I4/m Ba2CaWO6(101) on Pn-3m Cu2O(110), fit 2
functional: ML-r²SCAN+rVV10
remark: this method failed a lab check
work of separation: 1.67 J/m²

copper dialuminide (101) [I4/mcm]/tetraindium triselenide (100) [Pnnm] stack
functional: ML-r²SCAN+rVV10
remark: this method failed a lab check
work of separation: 0.98 J/m²

platinum(111) [Fm$\bar{3}$m]/indium phosphide (110) [F$\bar{4}$3m] stack
functional: ML-r²SCAN+rVV10
remark: this method failed a lab check
work of separation: 2.65 J/m²

Fm-3m RbCl(110) on I-42d CuAlSe2(101), fit 2
functional: ML-r²SCAN+rVV10
remark: this method failed a lab check
work of separation: 0.45 J/m²

silicon disulfide (100) [Ibam]/tantalum oxynitride (100) [P2$_{1}$/c] stack
functional: ML-r²SCAN+rVV10
remark: this method failed a lab check
work of separation: 0.27 J/m²

Fm-3m Rb2O(110) on P2/c ScTaO4(010)
functional: ML-r²SCAN+rVV10
remark: this method failed a lab check
work of separation: 1.27 J/m²

potassium telluride (110) [Fm$\bar{3}$m]/aluminum phosphide (110) [F$\bar{4}$3m] stack
functional: ML-r²SCAN+rVV10
remark: this method failed a lab check
work of separation: 0.54 J/m²

AlGaAs$_{2}$(001) [P$\bar{4}$m2] [zincblende (100)]/zirconium silicate (110) [I4$_{1}$/amd] stack
functional: ML-r²SCAN+rVV10
remark: this method failed a lab check
work of separation: 0.43 J/m²

titanium disilicide (010) [Cmcm]/magnesium stannide (110) [Fm$\bar{3}$m] stack, coincidence cell 2
functional: ML-r²SCAN+rVV10
remark: this method failed a lab check
work of separation: 1.67 J/m²

Ca$_{3}$BiN(110) [Pm$\bar{3}$m]/titanium dioxide (101) [P4$_{2}$/mnm] stack
functional: ML-r²SCAN+rVV10
remark: this method failed a lab check
work of separation: 1.02 J/m²

dinickel silicide (001) [Pnma]/ruthenium diantimonide (110) [Pnnm] stack
functional: ML-r²SCAN+rVV10
remark: this method failed a lab check
work of separation: 2.28 J/m²

aluminum antimonide (110) [F$\bar{4}$3m]/sodium nitrate (10$\bar{1}$4) [R$\bar{3}$c] stack
functional: ML-r²SCAN+rVV10
remark: this method failed a lab check
work of separation: 0.55 J/m²

MgAg(100) [Pm$\bar{3}$m]/indium(101) [I4/mmm] stack
functional: ML-r²SCAN+rVV10
remark: this method failed a lab check
work of separation: 1.58 J/m²

Fm-3m Pt(100) on I41/amd MoB(001)
functional: ML-r²SCAN+rVV10
remark: this method failed a lab check
work of separation: 4.86 J/m²

LaNi$_{2}$(111) [Fd$\bar{3}$m]/AuSn(10$\bar{1}$1) [P6$_{3}$/mmc] stack
functional: ML-r²SCAN+rVV10
remark: this method failed a lab check
work of separation: 2.62 J/m²

copper aluminum oxide (01$\bar{1}$2) [R$\bar{3}$m]/molybdenum disulfide (0001) [R3m] stack
functional: ML-r²SCAN+rVV10
remark: this method failed a lab check
work of separation: 0.48 J/m²

P2/c InNbO4(010) on Fm-3m Mg2Sn(111)
functional: ML-r²SCAN+rVV10
remark: this method failed a lab check
work of separation: 1.24 J/m²

4H silicon carbide (10$\bar{1}$0)/yttrium oxyfluoride (0001) [R$\bar{3}$m] stack
functional: ML-r²SCAN+rVV10
remark: this method failed a lab check
work of separation: 0.83 J/m²

silver(110) [Fm$\bar{3}$m]/PdGa(110) [P2$_{1}$3] stack
functional: ML-r²SCAN+rVV10
remark: this method failed a lab check
work of separation: 2.40 J/m²

P4/mmm TiAl(101) on P63mc MgS(11-20), fit 2
functional: ML-r²SCAN+rVV10
remark: this method failed a lab check
work of separation: 1.05 J/m²

TiRu(100) [Pm$\bar{3}$m]/dysprosium(0001) [P6$_{3}$/mmc] stack
functional: ML-r²SCAN+rVV10
remark: this method failed a lab check
work of separation: 4.06 J/m²

zirconium(0001) [P6$_{3}$/mmc]/tetrapalladium sulfide (001) [P$\bar{4}$2$_{1}$c] stack
functional: ML-r²SCAN+rVV10
remark: this method failed a lab check
work of separation: 4.99 J/m²

CuAl(11$\bar{2}$) [C2/m]/magnesium indium sulfide (100) [Fd$\bar{3}$m] stack
functional: ML-r²SCAN+rVV10
remark: this method failed a lab check
work of separation: 1.43 J/m²

F-43m GaAs(110) on I-42d ZnGeP2(101)
functional: ML-r²SCAN+rVV10
remark: this method failed a lab check
work of separation: 0.91 J/m²

Ru$_{5}$Si$_{3}$(100) [Pbam]/CuPN$_{2}$(110) [I$\bar{4}$2d] stack, coincidence cell 2
functional: ML-r²SCAN+rVV10
remark: this method failed a lab check
work of separation: 2.90 J/m²

P4/mmm SrNb4O6(001) on P4/nmm BiOF(001)
functional: ML-r²SCAN+rVV10
remark: this method failed a lab check
work of separation: 1.01 J/m²

R-3m As(0001) on I41/amd ThSiO4(100)
functional: ML-r²SCAN+rVV10
remark: this method failed a lab check
work of separation: 0.39 J/m²

magnesium fluoride (100) [P4$_{2}$/mnm]/NbIr$_{3}$(100) [Pm$\bar{3}$m] stack
functional: ML-r²SCAN+rVV10
remark: this method failed a lab check
work of separation: 1.22 J/m²

cobalt(10$\bar{1}$0) [P6$_{3}$/mmc]/Ti$_{3}$O(10$\bar{1}$1) [P$\bar{3}$1c] stack
functional: ML-r²SCAN+rVV10
remark: this method failed a lab check
work of separation: 4.32 J/m²

arsenic telluride (001) [C2/m]/Lu$_{2}$WO$_{6}$(100) [P2/c] stack
functional: ML-r²SCAN+rVV10
remark: this method failed a lab check
work of separation: 0.58 J/m²

potassium tantalate (100) [Pm$\bar{3}$m]/magnesium silicide (111) [Fm$\bar{3}$m] stack
functional: ML-r²SCAN+rVV10
remark: this method failed a lab check
work of separation: 0.74 J/m²

yttrium orthoferrite (110) [Pnma]/niobium(110) [Im$\bar{3}$m] stack
functional: ML-r²SCAN+rVV10
remark: this method failed a lab check
work of separation: 3.01 J/m²